Surrogate-model predictions

Calculations on Ta on interstitial sites [+5] in Al2O3 in C2/m (θ-phase) with ML-predicted HSE06 yield a migration barrier of 2.42 eV.
Calculations on Be on Si's site next to Sn on Si's site in 4H-SiC with estimated HSE06 (remark: shallow levels aren't counted) yield a 0/-1 level, VBM-referenced of 0.44 eV.